Values estimated by a neural network for real and hypothetical materials.

| formula | symmetry | system | theory | surface energy γ [J/m²] |
|---|---|---|---|---|
| intermetallic SrPdTl | P-62m | (11-21)-oriented surface | ML-DFT-r2SCAN | 0.66 |
| Y2PtZrO6 | C2/m | (001) surface | ML-DFT-r2SCAN | 1.21 |